Approximate values: calculated results with some random noise added.

Within the approximate DFT-r2SCAN approximation, the segregation energy from bulk Si$_{0.75}$Ge$_{0.25}$ for the Cl interstitial at the interface between the Si layer and the underlying Si$_{0.75}$Ge$_{0.25}$(001) (areal density 0.83 × 10¹⁴ cm⁻²) (remark: the alloy is an ordered stand-in) takes the value -0.04 eV.
Next is a vacancy neighboring an interstitial hydrogen atom in cubic diamond (carbon), where approximate DFT-HSE06 puts the binding energy E$_b$ (neutral defects, energy cost of separating the pair) at 5.8 eV.
Note that the approximate DFT-r2SCAN transition level (+5/+3) above E$_v$ for oxygen-site carbon neighboring zirconium-site yttrium in monoclinic zirconia (P2$_1$/c, no. 14) (remark: C_O–Y_Zr(+5) may not be converged) is 2.1 eV.
For an interfacial In_Ge or In_Si defect in the Ge/Si(110) heterostructure (areal density 1.59 × 10¹⁴ cm⁻²), we find the approximate DFT-r2SCAN interfacial segregation energy (Si bulk reference) to be -0.38 eV.
For Cu in Ta at 800 K, the approximate DFT-r2SCAN ΔE$_{seg}$ (deepest site) is about -1.1 eV.
With the approximate DFT-HSE06 functional, the transfer energy from bulk Si to bulk Ge for an interfacial Sn_Ge or Sn_Si defect in the Ge/Si(001) heterostructure (areal density 1.69 × 10¹⁴ cm⁻²) works out to 0.0 eV.
At the approximate DFT-r2SCAN level, the monovacancy formation energy for the germanium–vacancy pair moving on the iridium sublattice in iridium (Fm$\bar{3}$m, no. 225, fcc) is 1.5 eV.
For aluminum-site beryllium neighboring an interstitial hydrogen atom in wurtzite aluminum nitride (P6$_3$mc, no. 186), the approximate DFT-HSE06 binding energy E$_b$ (neutral defects, energy cost of separating the pair) is 5.39 eV.
For reference, the approximate DFT-r2SCAN transition level (0/−2) above E$_v$ for aluminum-site hafnium neighboring aluminum-site silicon in alpha-alumina is 6.73 eV.
System: the junction between the In$_{0.5}$Ga$_{0.5}$As layer and the underlying (001)-oriented InP; functional: approximate DFT-HSE06; VBO (In$_{0.5}$Ga$_{0.5}$As − InP): 0.37 eV.
This section concerns the ZnO (000$\bar{1}$)–WIr$_3$ interface (remark: this method failed its lab check), whose hole injection barrier in approximate r2SCAN with HSE06 band edges is about 2.6 eV.
What does approximate DFT-r2SCAN give for the migration barrier E$_m$ in the [1 1 0] direction of lanthanum hopping between interstitial positions in hafnium oxide (P2$_1$/c, no. 14, monoclinic, q = +3) (remark: In r2SCAN a form with the displaced host atom further from the guest, or the host further rearranged, lies up to 0.1 eV below the lowest compact form)? 2.23 eV.
Note on a Mg(OH)$_2$/SnSb$_2$Te$_4$ heterobilayer (remark: this method failed a lab check: barrier for holes): VBO (SnSb$_2$Te$_4$ − Mg(OH)$_2$) with approximate r2SCAN+rVV10 with HSE06 band edges is about 0.4 eV.
